The following values are all machine-learning estimates of the named functional's results, rather than calculations or measurements. Some random noise has been added.

In the ML-predicted r2SCAN description of Ge on the Si sublattice at the interface that Si(001) forms with Mo3Ge (remark: an idealized interface), the best-site segregation energy (interface minus semiconductor interior) is 0.1 eV.
For Cr substituting for Si and an extra Al atom between lattice sites side by side in silicon, the binding energy (energy released when two neutral defects form a neutral pair) expected from ML-predicted HSE06 is about 3.56 eV.
The short answer is that the ML-predicted HSE06 pair binding energy for a pair of adjacent defects in zinc-blende GaSb comprising a single Mn interstitial and Hf at an interstitial site (remark: all defects neutral) is 1.8 eV.
For the incremental binding energy (separate cluster and interstitial minus the combined complex, all neutral) for a single Cu interstitial trapped by a dopant-vacancy complex of composition Se3V in germanium, the ML-predicted HSE06 value is 1.76 eV.
For a pair of adjacent defects in germanium comprising interstitial Mn and As substituting for Ge, the ML-predicted HSE06 pair binding energy (energy of the isolated neutral defects minus that of the neutral pair) is about 0.47 eV.
